Surrogate-model predictions

According to ML-predicted HSE, Mg on Hf's site next to interstitial vanadium (V, which isn't a vacancy) in HfO2 (Pca21) has a pairing energy (isolated defects minus complex) for Mg_Hf²⁻ + vanadium_i⁰ → (Mg_Hf–vanadium_i)²⁻ of 0.48 eV.
At the ML-estimated hybrid DFT (HSE06) level, the complex formed by substitutional fluorine on the oxygen site and a vanadium interstitial in theta-Al₂O₃ (C2/m, No. 12) shows an Eb (positive means attraction) for p-type limit, EF = Ev of -1.11 eV.
According to ML-estimated HSE06, Ta on Zn's site next to interstitial Zn in wurtzite ZnO (P63mc) has a pair binding energy (Ta_Zn(+1) + Zn_i(+2) + 2 e⁻ → Ta_Zn–Zn_i(+1)) of 0.11 eV.
According to surrogate HSE06, a complex of indium in place of one gallium atom and a molybdenum atom occupying a gallium site in wurtzite GaN (P63mc) has a binding energy (positive if they attract) (In_Ga(0) + Mo_Ga(0) → In_Ga–Mo_Ga(0)) of 0.05 eV.